Within ML-HSE06, Sr$_4$TaSNO$_8$ (#14) is found to have an estimated fundamental gap including spin–orbit effects of 4.95 eV.
Cd3VBr8 (R-3m) was studied in ML-r²SCAN+U+rVV10 shifted to the HSE06 gap, where its n(E ⊥ c) at 589 nm equals 2.02.